Neural-network predictions for known or invented materials

When a strontium dopant on a scandium site in Sc2Zn2Cu2SiSe8 (Cmmm, No. 65) is calculated with an ML model of the study of a defect (r²SCAN+rVV10, against HSE06's band edges) (remark: further charges may be stable), the defect formation enthalpy at mid-gap E_F under the growth conditions most favourable to the defect is 0.79 eV.

When sulfur on the silver site in Ag8GaRh7S16 (C2/m, No. 12) (growth conditions giving the lowest defect formation energy) is calculated with ML-r²SCAN+rVV10 with HSE06 band edges (remark: further charges may be stable), the defect formation enthalpy with the Fermi energy at midgap is 1.44 eV.

We ran ML-r²SCAN with HSE06 band edges on a hydrogen dopant on a tellurium site in Cu2Al2TeS3 (C2, No. 5) (growth conditions giving the lowest defect formation energy) (remark: further charges may be stable) and found that its defect formation enthalpy with the Fermi energy at midgap is 1.81 eV.

We ran ML-r²SCAN with HSE06 band edges on a holmium dopant on a barium site in Ba6SrHf(BO3)6 (R-3, No. 148) (growth conditions giving the lowest defect formation energy) (remark: further charges may be stable) and found that its defect formation enthalpy with the Fermi energy at midgap is -0.24 eV.

We ran ML-r²SCAN with HSE06 band edges on a nitrogen dopant on a carbon site in α-Al4SiC4 (growth conditions giving the lowest defect formation energy) (remark: further charges may be stable) and found that its defect formation enthalpy with the Fermi energy at midgap is -0.39 eV.

We ran ML-r²SCAN+rVV10 with HSE06 band edges on a gadolinium vacancy defect in RbGdS2 (R-3m, No. 166) (growth conditions giving the lowest defect formation energy) (remark: further charges may be stable) and found that its defect formation enthalpy with the Fermi energy at midgap is 2.72 eV.

We ran ML-r²SCAN+rVV10 with HSE06 band edges on Ce on Mg's site in AgMg2InTe4 (I-42m) (in the growth that favours it most) (remark: further charges may be stable) and found that its defect formation enthalpy with the Fermi energy at midgap is 1.53 eV.

When a fluorine dopant on a selenium site in arsenic triselenide (As2Se3) (P21/c, No. 14) (growth conditions giving the lowest defect formation energy) is calculated with ML-r²SCAN+rVV10 with HSE06 band edges (remark: further charges may be stable), the defect formation enthalpy with the Fermi energy at midgap is 1.14 eV.

We ran ML-r²SCAN with HSE06 band edges on Bi on B's site in CaB2C2 (I4/mcm) (in the growth that favours it most) (remark: further charges may be stable) and found that its defect formation enthalpy with the Fermi energy at midgap is 4.42 eV.

When a chlorine dopant on an oxygen site in ordered Mg0.75Zn0.25O (Pmmm, No. 47) (growth conditions giving the lowest defect formation energy) is calculated with ML-r²SCAN with HSE06 band edges (remark: further charges may be stable), the defect formation enthalpy with the Fermi energy at midgap is 2.58 eV.

When an oxygen vacancy defect in lutetium arsenate (LuAsO4) (Cmcm, No. 63) (growth conditions giving the lowest defect formation energy) is calculated with ML-r²SCAN with HSE06 band edges (remark: further charges may be stable), the defect formation enthalpy with the Fermi energy at midgap is 0.95 eV.

When tin on the arsenic site in ZnSnAsP (Cc, No. 9) is calculated with an ML model of the study of a defect (r²SCAN, against HSE06's band edges) (remark: further charges may be stable), the defect formation enthalpy at mid-gap E_F under the growth conditions most favourable to the defect is 1.13 eV.

When interstitial Te in BeCd6Te5Se2 (R3m) (in the growth that favours it most) is calculated with ML-r²SCAN+rVV10 with HSE06 band edges (remark: further charges may be stable), the defect formation enthalpy with the Fermi energy at midgap is 1.48 eV.

When a strontium vacancy defect in SrLi2S2 (I41/amd, No. 141) (growth conditions giving the lowest defect formation energy) is calculated with ML-r²SCAN+rVV10 with HSE06 band edges (remark: further charges may be stable), the defect formation enthalpy with the Fermi energy at midgap is 0.97 eV.

When a selenium vacancy defect in TeP2SeS (P1, No. 1) (growth conditions giving the lowest defect formation energy) is calculated with ML-r²SCAN+rVV10 with HSE06 band edges (remark: further charges may be stable), the defect formation enthalpy with the Fermi energy at midgap is 1.13 eV.

When interstitial copper in ordered Ge0.4375Si0.5625 (Pm, No. 6) (growth conditions giving the lowest defect formation energy) is calculated with ML-r²SCAN with HSE06 band edges (remark: further charges may be stable), the defect formation enthalpy with the Fermi energy at midgap is 1.63 eV.

When Ga vacancy in LaY2GaO6 (Cc) (in the growth that favours it most) is calculated with ML-r²SCAN with HSE06 band edges (remark: further charges may be stable), the defect formation enthalpy with the Fermi energy at midgap is 1.69 eV.

We ran an ML model of the study of a defect (r²SCAN, against HSE06's band edges) on interstitial hydrogen in Cs2NaAc3ScI15 (Pna21, No. 33) (remark: further charges may be stable) and found that its defect formation enthalpy at mid-gap E_F under the growth conditions most favourable to the defect is 1.76 eV.

We ran ML-r²SCAN with HSE06 band edges on a magnesium vacancy defect in CdMgSn2As4 (I-4, No. 82) (growth conditions giving the lowest defect formation energy) (remark: further charges may be stable) and found that its defect formation enthalpy with the Fermi energy at midgap is 1.85 eV.

We ran ML-r²SCAN+rVV10 with HSE06 band edges on a bromine dopant on a selenium site in K2HfSe3 (P21/m, No. 11) (growth conditions giving the lowest defect formation energy) (remark: further charges may be stable) and found that its defect formation enthalpy with the Fermi energy at midgap is -0.16 eV.

We ran ML-r²SCAN with HSE06 band edges on a chlorine dopant on a sulfur site in C12H14N2O2S (P21, No. 4) (growth conditions giving the lowest defect formation energy) (remark: further charges may be stable) and found that its defect formation enthalpy with the Fermi energy at midgap is 1.88 eV.

When Y on Cd's site in Cu2CdGeTeSe3 (Cm) (in the growth that favours it most) is calculated with ML-r²SCAN+rVV10 with HSE06 band edges (remark: further charges may be stable), the defect formation enthalpy with the Fermi energy at midgap is 1.40 eV.

We ran ML-r²SCAN+rVV10 with HSE06 band edges on Mg on S's site in MgB2S4 (P21/c) (in the growth that favours it most) (remark: further charges may be stable) and found that its defect formation enthalpy with the Fermi energy at midgap is 3.90 eV.

We ran ML-r²SCAN with HSE06 band edges on the carbon self-interstitial in Sc2Ga2CO8 (C2/m, No. 12) (growth conditions giving the lowest defect formation energy) (remark: further charges may be stable) and found that its defect formation enthalpy with the Fermi energy at midgap is 3.93 eV.